Estimated by a model fitted to DFT

alpha-quartz SiO2, vacant silicon site next to a H_i interstitial / ML-estimated HSE06 / binding energy (positive if they attract) (v_Si(-2) + H_i(+1) → v_Si–H_i(-1)) 4.68 eV
zinc-blende InP, complex of the B-on-In substitution and the As-on-In substitution at nearest-neighbour separation / ML-HSE06 / binding energy (positive if they attract) (As_In(+1) + B_In(0) → As_In–B_In(+1)) 0.08 eV
monoclinic ZrO2, interstitial N next to interstitial Na / surrogate HSE06 / charge-conserving binding energy for N_i(+3) + Na_i(+1) → N_i–Na_i(+4) -0.07 eV
hexagonal GeO2, 1NN complex of Ca substituting for Ge with Mg occupying one Ge site / surrogate HSE06 / binding energy for Ca_Ge(-2) + Mg_Ge(-2) → Ca_Ge–Mg_Ge(-4) -2.27 eV